# Values estimated by a neural network for materials that may not exist (not simulated directly)

Au alloyed with Cr (T = 500 K) by ML-DFT-r2SCAN -> free energy change per solute atom on segregation from the bulk to grain boundaries -0.1 eV
Ru alloyed with P (T = 550 K) by ML-DFT-r2SCAN -> free energy change per solute atom on segregation from the bulk to grain boundaries -1.4 eV
Cu alloyed with I (T = 750 K) by ML-DFT-r2SCAN -> free energy change per solute atom on segregation from the bulk to grain boundaries -1.3 eV
Ag alloyed with Mn (T = 900 K) by ML-DFT-r2SCAN -> free energy change per solute atom on segregation from the bulk to grain boundaries 0.0 eV
Co alloyed with Se (T = 750 K) by ML-DFT-r2SCAN -> free energy change per solute atom on segregation from the bulk to grain boundaries -0.8 eV
W alloyed with Bi (T = 500 K) by ML-DFT-r2SCAN -> free energy change per solute atom on segregation from the bulk to grain boundaries -2.3 eV
Mo alloyed with Ni (T = 450 K) by ML-DFT-r2SCAN -> free energy change per solute atom on segregation from the bulk to grain boundaries -1.2 eV
Rh in Cu at 650 K by ML-DFT-r2SCAN -> free energy change per solute atom on segregation from the bulk to grain boundaries -0.1 eV
Mo alloyed with Bi (T = 400 K) by ML-DFT-r2SCAN -> free energy change per solute atom on segregation from the bulk to grain boundaries -1.7 eV
Ag alloyed with Mg (T = 600 K) by ML-DFT-r2SCAN -> free energy change per solute atom on segregation from the bulk to grain boundaries -0.1 eV
Br in Pd at 800 K by ML-DFT-r2SCAN -> free energy change per solute atom on segregation from the bulk to grain boundaries -0.7 eV
Ta alloyed with Re (T = 550 K) by ML-DFT-r2SCAN -> free energy change per solute atom on segregation from the bulk to grain boundaries -0.2 eV
Ni alloyed with Bi (T = 800 K) by ML-DFT-r2SCAN -> free energy change per solute atom on segregation from the bulk to grain boundaries -1.1 eV
Ag alloyed with La (T = 650 K) by ML-DFT-r2SCAN -> free energy change per solute atom on segregation from the bulk to grain boundaries -0.9 eV
Mn in Cu at 800 K by ML-DFT-r2SCAN -> free energy change per solute atom on segregation from the bulk to grain boundaries -0.2 eV
Y in W at 800 K by ML-DFT-r2SCAN -> free energy change per solute atom on segregation from the bulk to grain boundaries -1.9 eV
H in Pt at 600 K by ML-DFT-r2SCAN -> free energy change per solute atom on segregation from the bulk to grain boundaries -0.1 eV
Cu alloyed with Sr (T = 850 K) by ML-DFT-r2SCAN -> free energy change per solute atom on segregation from the bulk to grain boundaries -1.9 eV
W alloyed with B (T = 650 K) by ML-DFT-r2SCAN -> free energy change per solute atom on segregation from the bulk to grain boundaries -3.4 eV
H in Ru at 500 K by ML-DFT-r2SCAN -> free energy change per solute atom on segregation from the bulk to grain boundaries -0.5 eV
As solute in hcp Co at 600 K by ML-DFT-r2SCAN -> free energy change per solute atom on segregation from the bulk to grain boundaries -0.5 eV
Be in Mo at 900 K by ML-DFT-r2SCAN -> free energy change per solute atom on segregation from the bulk to grain boundaries -1.3 eV
Rh alloyed with Cu (T = 450 K) by ML-DFT-r2SCAN -> free energy change per solute atom on segregation from the bulk to grain boundaries -0.2 eV
Au in Ti at 600 K by ML-DFT-r2SCAN -> free energy change per solute atom on segregation from the bulk to grain boundaries -0.3 eV
Sn solute in hcp Co at 650 K by ML-DFT-r2SCAN -> free energy change per solute atom on segregation from the bulk to grain boundaries -0.6 eV
Ir alloyed with Tc (T = 650 K) by ML-DFT-r2SCAN -> free energy change per solute atom on segregation from the bulk to grain boundaries -0.1 eV
Au alloyed with Y (T = 550 K) by ML-DFT-r2SCAN -> free energy change per solute atom on segregation from the bulk to grain boundaries -0.4 eV
W alloyed with Li (T = 450 K) by ML-DFT-r2SCAN -> free energy change per solute atom on segregation from the bulk to grain boundaries -0.8 eV
Al alloyed with Zn (T = 800 K) by ML-DFT-r2SCAN -> free energy change per solute atom on segregation from the bulk to grain boundaries -0.2 eV
Hg in Ag at 600 K by ML-DFT-r2SCAN -> free energy change per solute atom on segregation from the bulk to grain boundaries -0.1 eV
Cu alloyed with Tc (T = 550 K) by ML-DFT-r2SCAN -> free energy change per solute atom on segregation from the bulk to grain boundaries -0.3 eV
Mo alloyed with Tc (T = 750 K) by ML-DFT-r2SCAN -> free energy change per solute atom on segregation from the bulk to grain boundaries -0.4 eV